ML-r2SCAN+rVV10 with HSE06 band edges gives niobium(110) bonded to Li-terminated lithium aluminate (101) a ΦBn of 1.65 eV.

ML-r2SCAN+rVV10 predicts that P2Sn2Te6 (R32, #155) has an estimated band-gap energy of 0.16 eV.

ML-r2SCAN+rVV10 predicts that the PbBi2Te4 bilayer (remark: this method failed a lab check) has an ideal work of separation of 0.307 J/m².

ML-r2SCAN meta-GGA gives amorphous Ta0.46Si0.34Mg0.2O0.754N0.851 (remark: a learned potential made the glass) a DC dielectric constant of 15.6.

ML-HSE06 hybrid DFT gives amorphous Si0.57Sc0.31Ta0.12O1.582N0.216 (remark: a learned potential made the glass) an estimated electronic band gap taking tail states into account of 4.52 eV.

ML-r2SCAN+rVV10 gives zinc metavanadate (10-1) on top of HgCdTe2(001) [zincblende (100)] (remark: this method failed a lab check) a work of separation W_sep of 0.24 J/m².

ML-r2SCAN+rVV10 predicts that Be2Cd2P2Sb2Si (P1, #1) has an elastic shear modulus of 39.1 GPa.

ML-r2SCAN meta-GGA gives a (10-12)-oriented surface of InCoO3 (indium cobalt oxide) (P-31c, #163) an ionization energy of 5.51 eV.